Machine-learning estimates, not calculations

At the ML-r2SCAN+rVV10 level, cubic V(100) deposited on cubic ScSb(100) shows an ideal work of separation (W_sep) of 3 J/m².

According to ML-r2SCAN+rVV10, I4/mcm Ni2B(101) on Cmcm SrSn(010) has an ideal work of separation (W_sep) of 1.9 J/m².

At the ML-r2SCAN+rVV10 level, cubic TbTe(100) deposited on cubic PdAs2(110) shows an ideal work of separation (W_sep) of 1.35 J/m².

At the ML-r2SCAN+rVV10 level, Fd-3m YIr2(110) on Fm-3m Ir(110) shows an ideal work of separation (W_sep) of 5.87 J/m².

According to ML-r2SCAN+rVV10, tetragonal Nb4O5(101) deposited on tetragonal Hf2Ge(101) has an ideal work of separation (W_sep) of 3.24 J/m².

According to ML-r2SCAN+rVV10, cubic HgPo(110) deposited on hexagonal CrSi2(10-10) (remark: this method failed a lab check: work of separation) has an ideal work of separation (W_sep) of 2.03 J/m².

At the ML-r2SCAN+rVV10 level, Re(0001) on HfO2(210) (polar orthorhombic hafnia structure) (remark: this method failed a lab check: a work of adhesion's change between two substrates) shows a separation work of 1.76 J/m².

According to ML-r2SCAN+rVV10, P4/nmm HfSiS(001) on P6/mmm YSi2(11-20) has an ideal work of separation (W_sep) of 0.61 J/m².

According to ML-r2SCAN+rVV10, Pm-3m LaPb3(110) on Pm-3m TiIr3(110) has an ideal work of separation (W_sep) of 3.03 J/m².

At the ML-r2SCAN+rVV10 level, Pm-3m LaZn(110) on P42/mnm ZnF2(100) (remark: this method failed a lab check: work of separation) shows an ideal work of separation (W_sep) of 2.45 J/m².

According to ML-r2SCAN+rVV10, rhombohedral LiPb(11-20) deposited on orthorhombic Fe3Al2Si4(010) has an ideal work of separation (W_sep) of 1.65 J/m².

According to ML-r2SCAN+rVV10, Pm-3m ScAl3(110) on F-43m ScAuSn(110) (remark: this method failed a lab check: work of separation) has an ideal work of separation (W_sep) of 2.16 J/m².

At the ML-r2SCAN+rVV10 level, P63/mmc Be(0001) on I-42d CuAlS2(103) (remark: this method failed a lab check: work of separation) shows an ideal work of separation (W_sep) of 1.29 J/m².

According to ML-r2SCAN+rVV10, rhombohedral B13C2(01-12) deposited on cubic Nb(110) has an ideal work of separation (W_sep) of 5 J/m².

At the ML-r2SCAN+rVV10 level, tetragonal TiAl3(101) deposited on cubic Cr(110) shows an ideal work of separation (W_sep) of 3.41 J/m².

According to ML-r2SCAN+rVV10, tetragonal In(110) deposited on orthorhombic SnS(100) (remark: this method failed a lab check: work of separation) has an ideal work of separation (W_sep) of 0.45 J/m².

According to ML-r2SCAN+rVV10, orthorhombic DyCl3(001) deposited on orthorhombic BaNb2O6(001) has an ideal work of separation (W_sep) of 0.44 J/m².

At the ML-r2SCAN+rVV10 level, P6/mmm YB2(10-11) on I4/mmm Mn2Au(110) shows an ideal work of separation (W_sep) of 2.43 J/m².

According to ML-r2SCAN+rVV10, hexagonal LaSeF(0001) deposited on orthorhombic BaCu2Se2(101) has an ideal work of separation (W_sep) of 1.11 J/m².

At the ML-r2SCAN+rVV10 level, monoclinic Ga2O3(100) deposited on cubic ZnRh2O4(100) shows an ideal work of separation (W_sep) of 1.37 J/m².

At the ML-r2SCAN+rVV10 level, cubic HfN(100) deposited on rhombohedral IrF3(10-11) (remark: this method failed a lab check: work of separation) shows an ideal work of separation (W_sep) of 4.04 J/m².

According to ML-r2SCAN+rVV10, I4/mmm Ca4Bi2O(001) on F-43m BeSe(110) has an ideal work of separation (W_sep) of 0.34 J/m².

At the ML-r2SCAN+rVV10 level, orthorhombic Nb2B3(010) deposited on tetragonal PdS(110) (remark: this method failed a lab check: work of separation) shows an ideal work of separation (W_sep) of 2.84 J/m².

According to ML-r2SCAN+rVV10, rhombohedral CaSnO3(10-14) deposited on orthorhombic Bi2TeO5(100) has an ideal work of separation (W_sep) of 0.82 J/m².

According to ML-r2SCAN+rVV10, hexagonal ThNi2(10-10) deposited on trigonal Ta2C(01-11) has an ideal work of separation (W_sep) of 4.12 J/m².

According to ML-r2SCAN+rVV10, R-3m B6P(0001) on P-3m1 MgO2H2(0001) has an ideal work of separation (W_sep) of 0.34 J/m².

According to ML-r2SCAN+rVV10, P6/mmm TaB2(0001) on Pbcn Mo2C(010) has an ideal work of separation (W_sep) of 5.37 J/m².

According to ML-r2SCAN+rVV10, cubic LaSb(100) deposited on cubic LiH(100) (remark: this method failed a lab check: work of separation) has an ideal work of separation (W_sep) of 0.4 J/m².

At the ML-r2SCAN+rVV10 level, tetragonal Ni2B(101) deposited on cubic OsSi(110) (remark: this method failed a lab check: work of separation) shows an ideal work of separation (W_sep) of 4.65 J/m².

According to ML-r2SCAN+rVV10, hexagonal Lu(0001) deposited on hexagonal Zn(0001) has an ideal work of separation (W_sep) of 2.63 J/m².

At the ML-r2SCAN+rVV10 level, orthorhombic ZnSiN2(010) deposited on orthorhombic K2S3(010) shows an ideal work of separation (W_sep) of 0.95 J/m².

At the ML-r2SCAN+rVV10 level, Pnma Pt2Ge3(001) on Pmmn Cu3Sn(001) shows an ideal work of separation (W_sep) of 1.69 J/m².